Rough figures, taken from calculations and perturbed at random.

Approximate DFT-r2SCAN puts the association energy (Zn_Cu⁺ + Zn_Cu⁺ → (Zn_Cu–Zn_Cu)²⁺, energy released on pairing) for Cu-site Zn neighboring Cu-site Zn in cuprite Cu₂O at about -0.07 eV.
The short answer is that the approximate r2SCAN+rVV10 with HSE06 band edges band offset VBM(WTe₂) − VBM(PtSeS) for monolayer PtSeS stacked on monolayer WTe₂ (remark: unreliable, as it has next to no gap; this method failed a lab check: barrier for holes) is 2.42 eV.
Applied to the Si₀.₇₅Ge₀.₂₅/Si(110) heterojunction with Pb on an interfacial Ge or Si site (2D concentration of 0.6×10¹⁴ atoms per cm²) (remark: the alloy is an ordered stand-in), approximate DFT-r2SCAN gives the interfacial segregation energy (Si bulk reference) as 0.0 eV.
Q: What is the approximate r2SCAN+rVV10 with HSE06 band edges band offset VBM(BiI₃) − VBM(SnS) for monolayer SnS stacked on monolayer BiI₃ (remark: this method failed a lab check: barrier for holes)? A: -1.30 eV.
Turning to P-4m2 Ga2AsP(112) [zincblende (110)] on R3m MoS2(0001), the approximate r2SCAN+rVV10 interfacial work of separation amounts to about 0.0 J/m^2.
When the BaSi₂O₅(100)/BaS₃(101) heterointerface is treated with approximate r2SCAN+rVV10 with HSE06 band edges, the band offset VBM(BaSi₂O₅) − VBM(BaS₃) is -1.85 eV.
System: Hf-site Sc neighboring O-site S in baddeleyite-type HfO₂ (remark: a level of S_O–Sc_Hf may be missing); functional: approximate PBE0; association energy (S_O⁴⁺ + Sc_Hf⁻ → (S_O–Sc_Hf)³⁺, energy released on pairing): 0.9 eV.
Evaluating the activation energy for diffusion for vacancy-mediated Nb diffusion on the Ta sublattice in Ta (Im3̄m, bcc) with approximate DFT-r2SCAN gives about 3.31 eV.
For Al-site Si neighboring Al-site Hf in θ-Al₂O₃ (C2/m), the association energy (Hf_Al⁺ + Si_Al⁺ → (Hf_Al–Si_Al)²⁺, energy released on pairing) expected from approximate PBE0 is about -0.68 eV.
The E_mig for 3D diffusion obtained with approximate DFT-r2SCAN for interstitial In (Inᵢ) diffusion in Cu₂O (Pn3̄m, cuprite, +1 charge state) is about 0.33 eV.
Approximate HSE06 + spin-orbit coupling band offset VBM(InP) − VBM(In₀.₆₈₇₅Al₀.₃₁₂₅As₀.₅₆₂₅P₀.₄₃₇₅) for InP/In0.6875Al0.3125As0.5625P0.4375 on InP(110): about -0.07 eV.
Q: What is the approximate r2SCAN+rVV10 with HSE06 band edges band offset CBM(SnS₂) − CBM(ZrSSe) for SnS2 on ZrSSe? A: 0.1 eV.
Modelling monolayer ZrS2 on Ni(111) with approximate r2SCAN+rVV10, one finds that the ideal work of separation (unrelaxed) is 1.6 J/m^2.
Applied to monolayer SnS stacked on monolayer BiI₃, approximate r2SCAN+rVV10 with HSE06 band edges gives the band offset CBM(SnS) − CBM(BiI₃) as about 2.0 eV.
Evaluating the metastable E_CBM - E(2-/3-) for a missing Si atom neighboring Si-site Hf in β-Si₃N₄ (remark: the host may rearrange around Hf_Si–v_Si(-2); Hf_Si–v_Si can rearrange into a lower defect) with approximate DFT-HSE06 gives 2.60 eV.
The approximate DFT-HSE06 interfacial segregation energy relative to bulk Al₀.₅Ga₀.₅As for the Al₀.₅Ga₀.₅As/GaAs(001) heterostructure with an interfacial As atom replaced by Te (2D concentration of 1.56×10¹⁴ atoms per cm²) is about 0.0 eV.
